formula & space group & system & functional & result \\
\hline
triclinic Cs$_{2}$MgV$_{8}$Cr$_{16}$O$_{46}$ & #1 & - & ML-r2SCAN+U+rVV10 & magnetic energy difference ΔE = E$_{other}$ − E$_{FM}$ (lowest-energy other order) -5 meV per magnetic atom \\
cubic La$_{3}$Au$_{3}$Bi$_{4}$ & #220 & (1 1 0)-oriented surface & ML-r2SCAN+rVV10 & estimated E$_{gap}$ at the surface 0.2 eV \\
tetragonal ScNbHfO$_{6}$ & #102 & - & ML-r2SCAN+U shifted to the HSE06 gap & direct absorption edge (α = 1 μm⁻¹) 4.8 eV \\
Ni4CrCuSi5 & I222 & - & ML-r2SCAN & maximum atomic magnetic moment μ$_{max}$ 2.2 μ_B \\